* tetragonal HoMnGe (P4/nmm): ML-r2SCAN meta-GGA elastic modulus c$_{11}$ 164 GPa
* tetragonal Ni$_{2}$CuZn$_{5}$ (I4/mmm): ML-r2SCAN meta-GGA elastic modulus c$_{11}$ 203 GPa
* orthorhombic Ni$_{3}$Mn$_{2}$Sc(PO$_{4}$)$_{6}$ (Cmmm): ML-r2SCAN+U elastic modulus c$_{11}$ 233 GPa
* tetragonal Sc$_{3}$YAg$_{2}$ (P4/mmm): ML-r2SCAN meta-GGA elastic modulus c$_{11}$ 104 GPa
* tetragonal AuZr$_{2}$Ag (P4mm): ML-r2SCAN meta-GGA elastic modulus c$_{11}$ 175 GPa
* orthorhombic Ta$_{4}$PdZn (Cmmm): ML-r2SCAN meta-GGA elastic modulus c$_{11}$ 258 GPa
* MgCuRh4 (Cmcm): ML-r2SCAN meta-GGA elastic modulus c$_{11}$ 305 GPa
* rhombohedral CsHoS$_{2}$ (R-3m): ML-r2SCAN+rVV10 elastic modulus c$_{11}$ 90 GPa
* tetragonal MgHf$_{2}$In (P4/mmm): ML-r2SCAN meta-GGA elastic modulus c$_{11}$ 130 GPa
* orthorhombic Ti$_{3}$Sc$_{2}$Ag$_{3}$ (Immm): ML-r2SCAN meta-GGA elastic modulus c$_{11}$ 123 GPa
* tetragonal NbV$_{5}$Co$_{2}$ (P-4m2): ML-r2SCAN meta-GGA elastic modulus c$_{11}$ 411 GPa
* cubic Y$_{4}$Rh$_{7}$Al$_{6}$ (Im-3m): ML-r2SCAN meta-GGA elastic modulus c$_{11}$ 195 GPa
* rhombohedral C$_{15}$H$_{24}$CrN$_{3}$ (R3): ML-r2SCAN+rVV10 elastic modulus c$_{11}$ 19 GPa
* monoclinic N$_{4}$H$_{7}$KO$_{6}$ (P2): ML-r2SCAN+rVV10 and r2SCAN elastic modulus c$_{11}$ 35 GPa
* tetragonal barium cobalt vanadate (I4$_{1}$cd): ML-r2SCAN+U elastic modulus c$_{11}$ 153 GPa
* orthorhombic Ba$_{2}$CuAg (Pmc2$_{1}$): ML-r2SCAN meta-GGA elastic modulus c$_{11}$ 38 GPa
* Cu2ZrSeS2 (C2/m): ML-r2SCAN meta-GGA elastic modulus c$_{11}$ 90 GPa
* hexagonal Pa$_{3}$Nb$_{6}$S$_{17}$ (P6/mmm): ML-r2SCAN meta-GGA elastic modulus c$_{11}$ 149 GPa
* La3ZnGa3Si2 (C2/m): ML-r2SCAN meta-GGA elastic modulus c$_{11}$ 128 GPa
* Pt4IrZn5 (P4/mmm): ML-r2SCAN meta-GGA elastic modulus c$_{11}$ 302 GPa
* SrY4In5 (P4/mmm): ML-r2SCAN meta-GGA elastic modulus c$_{11}$ 61 GPa
* tetragonal Zr$_{5}$MnSb$_{2}$ (I4/mcm): ML-r2SCAN meta-GGA elastic modulus c$_{11}$ 197 GPa
* tetragonal Hf$_{2}$Zn$_{2}$Ge$_{3}$Mo$_{3}$Pt$_{3}$ (P-4m2): ML-r2SCAN meta-GGA elastic modulus c$_{11}$ 280 GPa
* orthorhombic CTc$_{2}$FeB$_{4}$ (Pmm2): ML-r2SCAN meta-GGA elastic modulus c$_{11}$ 546 GPa